Estimated by a model fitted to DFT

Compound & System & Theory & Activation energy for migration [eV] \\
\hline
4H-SiC & Ni_C bound to a nearest-neighbour C vacancy in the -2 charge state & ML-predicted HSE06 & 3.93 \\